Machine-learning estimates, not calculations

Ir3Si4(100) [Pnma]/Ba2ZrO4(001) [I4/mmm] junction by ML-predicted r²SCAN+rVV10 (remark: this method failed a lab check: work of separation) => W_sep 1.01 J/m²
Cmcm TaB(001) on C2/m Sc2Si2O7(110) by ML-predicted r²SCAN+rVV10 (remark: this method failed a lab check: work of separation) => W_sep 1.54 J/m²
As(0001) [R-3m]/CoPt(100) [P4/mmm] junction by ML-predicted r²SCAN+rVV10 => W_sep 2.2 J/m²
InGaP2(112) [P-4m2] [zincblende (110)]/BaTiO3(11-20) [R3m] junction by ML-predicted r²SCAN+rVV10 => W_sep 1.18 J/m²
Im-3m W(100) on P6/mmm TaB2(10-11) by ML-predicted r²SCAN+rVV10 => W_sep 4.53 J/m²
Pm-3m TbMg(100) on P-3m1 Sb2Te(0001) by ML-predicted r²SCAN+rVV10 => W_sep 2.64 J/m²
interface between Ag(111) and NaTaO3(120) by ML-predicted r²SCAN+rVV10 (remark: this method failed a lab check: a work of adhesion's change between two substrates) => W_sep 0.51 J/m²
Ni3C(01-12) [R-3c]/BN(111)A [F-43m] junction by ML-predicted r²SCAN+rVV10 (remark: this method failed a lab check: work of separation) => W_sep 3.16 J/m²
NbAs(101) [I41md]/AlB2(10-11) [P6/mmm] junction by ML-predicted r²SCAN+rVV10 => W_sep 1.95 J/m²
CaO(100) [Fm-3m]/SrMoO4(001) [I41/a] junction by ML-predicted r²SCAN+rVV10 => W_sep 0.51 J/m²
SrTiO3(100) [Pm-3m]/HfSe3(101) [P21/m] junction by ML-predicted r²SCAN+rVV10 => W_sep 0.47 J/m²
ZrTe3(001) [P21/m]/ZrAl3(001) [I4/mmm] junction by ML-predicted r²SCAN+rVV10 => W_sep 1.16 J/m²
BaPbO3(100) [Imma]/TiPtSn(110) [F-43m] junction by ML-predicted r²SCAN+rVV10 => W_sep 3.95 J/m²
Pm-3n W(100) on I-42d CuAlTe2(110) by ML-predicted r²SCAN+rVV10 (remark: this method failed a lab check: work of separation) => W_sep 2.46 J/m²
Cs2P3(001) [Fmmm]/Si2CN4(100) [Aea2] junction by ML-predicted r²SCAN+rVV10 => W_sep 0.3 J/m²
Ti2AlC(0001) [P63/mmc]/Tm(10-11) [P63/mmc] junction by ML-predicted r²SCAN+rVV10 => W_sep 3.05 J/m²
ScPt3(100) [Pm-3m]/Ni(111) [Fm-3m] junction by ML-predicted r²SCAN+rVV10 => W_sep 4.07 J/m²
I-42d CuBSe2(110) on I-42d CuPN2(110) by ML-predicted r²SCAN+rVV10 => W_sep 0.65 J/m²
Imma Zn2SnO4(001) [spinel (100)] on Fm-3m PbSe(100) by ML-predicted r²SCAN+rVV10 => W_sep 1.15 J/m²
Cd(0001) on VN(001) (rock salt structure) by ML-predicted r²SCAN+rVV10 (remark: this method has passed no lab check, and failed one on pairs that react) => W_sep 0.91 J/m²
Cmcm YSi(001) on Pm-3m NdZn(110) by ML-predicted r²SCAN+rVV10 => W_sep 1.91 J/m²
LaMg3(100) [Fm-3m]/GeTe(100) [Fm-3m] junction by ML-predicted r²SCAN+rVV10 (remark: this method failed a lab check: work of separation) => W_sep 1.76 J/m²
LaCu2(10-11) [P6/mmm]/Pt(111) [Fm-3m] junction by ML-predicted r²SCAN+rVV10 => W_sep 3.86 J/m²
I4/mcm Mo5Ge3(100) on P-421m BaS3(001) by ML-predicted r²SCAN+rVV10 (remark: this method failed a lab check: work of separation) => W_sep 1.7 J/m²